# Approximate values from a learned model for known or invented materials

[ML-r2SCAN] tetragonal Co2RhZn3 in P4/mmm: free-carrier plasma energy without interband screening = 4.42 eV